{"compound": "Sr6Y23Bi", "space_group": "Fm-3m", "method": "ML-r2SCAN, quasi-harmonic to first order", "r2SCAN-calculated average linear thermal expansivity at T = 300 K [×10⁻⁶ K⁻¹]": 12}
{"compound": "Zn5Ni2PdRh2", "space_group": "P-42m", "method": "ML-r2SCAN, quasi-harmonic to first order", "r2SCAN-calculated average linear thermal expansivity at T = 300 K [×10⁻⁶ K⁻¹]": 12}
{"compound": "vanadium tetraphosphide (VP₄)", "space_group": "No. 15", "method": "ML-r²SCAN", "orientation-averaged linear expansion coefficient α(300 K) [×10⁻⁶ K⁻¹]": 8}
{"compound": "NaCa2OsO6", "space_group": "P21/c", "method": "ML-r2SCAN, quasi-harmonic to first order", "r2SCAN-calculated average linear thermal expansivity at T = 300 K [×10⁻⁶ K⁻¹]": 12}
{"compound": "GePS₂", "space_group": "No. 122", "method": "ML-r²SCAN", "orientation-averaged linear expansion coefficient α(300 K) [×10⁻⁶ K⁻¹]": 16}
{"compound": "Mn₁₅V₅Si₁₆ (manganese vanadium silicide)", "space_group": "No. 15", "method": "ML-r²SCAN", "orientation-averaged linear expansion coefficient α(300 K) [×10⁻⁶ K⁻¹]": 11}
{"compound": "HfThSc4S10", "space_group": "Cmcm", "method": "ML-r2SCAN, quasi-harmonic to first order", "r2SCAN-calculated average linear thermal expansivity at T = 300 K [×10⁻⁶ K⁻¹]": 9}
{"compound": "Co-Ni-Pt compound CoNi₂Pt₈", "space_group": "No. 12", "method": "ML-r2SCAN, quasi-harmonic to first order", "r2SCAN-calculated average linear thermal expansivity at T = 300 K [×10⁻⁶ K⁻¹]": 10}
{"compound": "AuCuCdSiS4", "space_group": "I-4", "method": "ML-r²SCAN", "orientation-averaged linear expansion coefficient α(300 K) [×10⁻⁶ K⁻¹]": 9}
{"compound": "PdSb", "space_group": "P63/mmc", "method": "ML-r2SCAN, quasi-harmonic to first order", "r2SCAN-calculated average linear thermal expansivity at T = 300 K [×10⁻⁶ K⁻¹]": 13}
{"compound": "Sc₁₀Se₁₉ (scandium selenide)", "space_group": "No. 86", "method": "ML-r2SCAN+rVV10, quasi-harmonic to first order", "r2SCAN-calculated average linear thermal expansivity at T = 300 K [×10⁻⁶ K⁻¹]": 14}
{"compound": "Cu₃NbO₄ (copper niobium oxide)", "space_group": "No. 139", "method": "ML-r2SCAN, quasi-harmonic to first order", "r2SCAN-calculated average linear thermal expansivity at T = 300 K [×10⁻⁶ K⁻¹]": 10}